## SrHfO3(001) covered by Bi(0001)
ML-r²SCAN+rVV10 with HSE06 band edges results
E_c − E_F at the interface: 2.53 eV

## ordered Mg1.5Zn0.5Cu6Sn3PdS12 (space group P-1)
ML-HSE06 results
estimated band gap E_g: 1.09 eV

## ordered Al0.25In0.375Ga0.375Te0.25Se0.75 (space group P-1)
ML-r²SCAN results
isotopically pure average lattice thermal conductivity at 300 K (r2SCAN, BTE): 0.96 W/(m·K)

## Mo1 N2 Zr4 (space group I4/mmm)
ML-GGA-PBEsol results
formation energy from the elements: -1.12 eV per atom

## Ge7 Ir8 Sn1 Sr3(001) slab (space group P4mm)
ML-BEEF-vdW, on RPBE's structures results
BEEF-vdW hydrogen adsorption energy E_ads: -0.06 eV

## ordered Dy3In0.875Ga0.125S6 (space group Ima2)
ML-HSE06 results
ion-clamped dielectric constant: 6.05

## Fe15 Ge5 O38 W8 (space group Imm2), W monovacancy, growth conditions giving the lowest defect formation energy
ML-r²SCAN with HSE06 band edges results
remark: further charges may be stable
E_form (E_F at midgap): 1.97 eV

## amorphous Li47Ga36Sn17 oxide
ML-r²SCAN+rVV10 results
remark: a learned potential made the glass
dens.: 4.58 g/cc

## Bi2 Li3 S6 Sc1 (space group C2/m)
ML-r²SCAN results
bulk modulus K: 49.8 GPa

## two-layer NbNi2Te3
ML-r²SCAN+rVV10 results
remark: this method failed a lab check
work of separation W_sep: 0.357 J/m²

## cubic TaN(100)/X1-La2SiO5(010) contact, lattice match 2
ML-r²SCAN+rVV10 with HSE06 band edges results
remark: this method failed a lab check
E_c − E_F at the interface: 1.55 eV

## In0.8125Ga0.1875As0.6875P0.3125/GaAs0.75Sb0.25 interface grown on In0.3125Ga0.6875As(110)
ML-HSE06 + SOC results
remark: this method failed a lab check
ΔE_v (In0.8125Ga0.1875As0.6875P0.3125 relative to GaAs0.75Sb0.25): -0.22 eV

## C1 I2 Y2 (space group R-3m)
ML-r²SCAN and r²SCAN+rVV10 results
ion-clamped dielectric constant: 7.86

## Ga0.6Al0.4O1.5 on a SiGe substrate
ML-r²SCAN with hybrid band edges results
remark: a learned potential made the glass; this method failed a lab check
conduction-band offset ΔE_c (Ga0.6Al0.4O1.5 minus SiGe): 0.38 eV

## As1 In1 Se3 (space group R-3), Sn incorporated on the In sublattice
ML-r²SCAN+rVV10 with HSE06 band edges results
remark: further charges may be stable
charge-state transition level (0/+1) referenced to the VBM: 0.80 eV

## BiSbTe3 (space group P2/m), neutral Te vacancy, Te-rich
ML-r²SCAN+rVV10 results
E_f: 1.61 eV

## BaS3 (space group P-421m), (101) surface, from the bulk band edges
ML-HSE06 results
ionisation energy: 5.08 eV

## Ge2 La1 Pd1 Rh4 (space group P63/mcm)
ML-r²SCAN results
formation energy from the elements: -0.64 eV per atom

## HfSiS/monolayer GaTe
ML-r²SCAN+rVV10 with HSE06 band edges results
remark: this method failed a lab check
E_c − E_F at the interface: 1.14 eV

## crystalline VZrC2/HfSiO4, with 2 interfacial O atoms per nm²
ML-r²SCAN results
remark: a learned potential made the glass
rigid work of separation: 1.84 J/m²

## GdSi2/3C-SiC(100) interface
ML-r²SCAN with HSE06 band edges results
remark: this method failed a lab check; 4f levels left out
E_c − E_F at the interface: 0.43 eV

## Cr3 Nd1 O8 Sr2 (space group P4/mmm)
ML-HSE06 results
remark: 4f levels left out
estimated band gap E_g: 0.73 eV

## Ca4 Cd2 O9 Ra3 (space group C2)
ML-r²SCAN results
isotopically pure average lattice thermal conductivity at 300 K (r2SCAN, BTE): 1.79 W/(m·K)

## InAl2F9 (space group P-3m1)
ML-r²SCAN results
effective mass of a hole (m*_h): 5.6 m_0